Machine-learning estimates, not calculations

α-Al2O3 (R-3c), Mg_Al-Sc_Al pair by ML-predicted HSE06 (remark: shallow levels aren't counted) => ε(+1/0) referenced to the valence band edge 0.34 eV